Machine-learning estimates, not calculations

film of PdHg(101) [P4/mmm] on BN(110) [F-43m]
functional: surrogate r2SCAN+rVV10
remark: this method failed a lab check: work of separation
ideal work of separation (W_sep): 0.66 J/m^2

film of ZrO₂(110) [Fm-3m] on Cu₂O(110) [Pn-3m]
functional: surrogate r2SCAN+rVV10
ideal work of separation (W_sep): 1.53 J/m^2